CrVPt6 in P4/mmm by ML-DFT (r2SCAN) => G-modulus 106 GPa
CaTa6O16 in Amm2 by ML-r²SCANh => high-frequency dielectric constant 4.82
Mg2Sn(Se4)(OH)6·6H2O in P-1, #2 by ML-r²SCAN+rVV10 => electron effective mass 0.67 m₀
(0001)-oriented Fe9HfY2 surface in R-3m, #166 by ML-DFT (r2SCAN) => work function Φ 2.90 eV